Crystal	Symmetry	Functional	Electron effective mass m* [m₀]
tetragonal YAlBi$_{2}$P$_{2}$O$_{11}$	I$\bar{4}$m2	ML-DFT (r2SCAN)	0.84
triclinic As$_{12}$H$_{12}$Br$_{3}$N$_{2}$Sb	P$\bar{1}$	ML-r2SCAN+rVV10	1.46